Machine-learning estimates, not calculations

Crystal, System, Functional, Migration barrier [eV]
Ga1 N1, "tellurium hopping between interstitial positions, q = +4", ML-estimated r2SCAN, 1.76